Estimated by a model fitted to DFT

Q: What does ML-estimated r2SCAN give for P migration by the vacancy mechanism in In2O3 (Ia-3) (bixbyite, on O's site, paired with a vacancy of O, charge +3)?
A: The migration barrier is 2.06 eV.

Task: estimate the ML-r2SCAN result for Mo diffusing interstitially in zinc sulphide (ZnS) (F-43m) (zinc-blende, charge state 0).
Answer: migration barrier 1.05 eV

Task: estimate the ML-predicted r2SCAN result for As diffusing interstitially in zinc telluride (ZnTe) (F-43m) (zinc-blende, charge state +1).
Answer: migration barrier 0.47 eV

Task: estimate the estimated r2SCAN result for Pt migration by the interstitial mechanism in BN (P63/mmc) (hexagonal, charge +2).
Answer: migration barrier 0.5 eV

Task: estimate the ML-predicted r2SCAN result for N migration by the interstitial mechanism in SiC (P63mc) (4H, charge +2).
Answer: migration barrier 2.13 eV

Task: estimate the ML-r2SCAN result for Hf diffusing interstitially in gallium antimonide (GaSb) (F-43m) (zinc-blende, charge state +1).
Answer: migration barrier 1.66 eV

Task: estimate the surrogate HSE06 result for diffusion of Zn-site La via Zn vacancies in zinc(II) oxide (ZnO) (P63mc) (wurtzite, charge state -1).
Answer: migration barrier 1.62 eV

Task: estimate the surrogate HSE06 result for Pd diffusing interstitially in aluminum nitride (AlN) (P63mc) (wurtzite, charge state +2).
Answer: migration barrier 1.5 eV

Q: What does ML-estimated r2SCAN give for Pd migration by the interstitial mechanism in Y3Al5O12 (Ia-3d) (garnet, charge +1)?
A: The migration barrier is 0.55 eV.

Q: What does ML-r2SCAN give for Ga diffusing interstitially in silicon nitride (Si3N4) (P63/m) (β-phase, charge state 0)?
A: The migration barrier is 0.2 eV.

Q: What does ML-estimated HSE06 give for Ta migration by the interstitial mechanism in Si2N2O (Cmc21) (orthorhombic, charge 0)?
A: The migration barrier is 0.88 eV.

Task: estimate the ML-predicted r2SCAN result for Au migration by the interstitial mechanism in InP (F-43m) (zinc-blende, charge -1).
Answer: migration barrier 0.75 eV